Approximate values: calculated results with some random noise added.

This section concerns MoSeTe on WSTe (remark: this method failed a lab check: barrier for holes), whose VBM of WSTe relative to MoSeTe in approximate r2SCAN+rVV10 with HSE06 band edges is 0.61 eV.
Within approximate DFT-r2SCAN, the E_b (positive if bound) for N_O⁺⁵ + Y_Zr⁻¹ → (N_O–Y_Zr)⁺⁴ for N on O's site next to Y on Zr's site in HfZrO4 (Pc, an ordered alloy) (remark: the host may rearrange around N_O–Y_Zr(+4); N_O–Y_Zr(+4) may not be converged; the host may rearrange around N_O(+5); N_O(+5) may not be converged) comes to about 0.69 eV.
At the approximate DFT-r2SCAN level, the metastable charge-state transition level (−3/−4) referenced to the VBM for a vacancy–Si defect pair (VHf–SiHf) in HfZrO₄ (hafnium zirconium oxide) (#7, atomically ordered alloy) (remark: Si_Hf–v_Hf(-4) may not be converged) is about 0.9 eV.
For a system consisting of a solid solution of sodium in tungsten at a temperature of 850 K, the approximate DFT-r2SCAN strongest segregation energy is -1.6 eV.
Based on approximate DFT-r2SCAN, the impurity segregation energy (interface minus bulk In₀.₅Ga₀.₅P) for oxygen occupying the phosphorus site at the boundary between the In₀.₅Al₀.₅P layer and the underlying In₀.₅Ga₀.₅P(001) (at a coverage of 1.55 × 10¹⁴ atoms cm⁻²) is estimated at -1.0 eV.
For a H–Mg defect pair (Hᵢ–Mg_Zn) in InGaZnO₄ (indium gallium zinc oxide) (#10, atomically ordered alloy), we find the approximate DFT-HSE06 E_b (positive if bound) for neutral pair from neutral constituents to be about -0.29 eV.
Question: For nitrogen occupying the phosphorus site at the boundary between the In₀.₅Al₀.₅P layer and the underlying In₀.₅Ga₀.₅P(001) (at a coverage of 0.78 × 10¹⁴ atoms cm⁻²), what is the change in the band discontinuities ΔE_v and ΔE_c (In₀.₅Al₀.₅P minus In₀.₅Ga₀.₅P) in approximate DFT-r2SCAN? Answer: about 0.0 eV.
According to approximate PBE0, the charge-state transition level (0/−1) referenced to the VBM for a Mg–Hf defect pair (MgSi–HfSi) in alpha-quartz SiO₂ (#154) (remark: the host may rearrange around Hf_Si–Mg_Si(0)) equals 4.06 eV.
For the VBM of GaSe relative to MoO₃ for MoO₃/GaSe bilayer (remark: unreliable, as it has next to no gap; this method failed a lab check: barrier for holes), the approximate r2SCAN+rVV10 with HSE06 band edges value is 2.45 eV.
The energy of the highest saddle point for an impurity jump obtained with approximate DFT-r2SCAN for vacancy-mediated Si diffusion on the Mo sublattice in Mo (#229, bcc) is 1.3 eV.
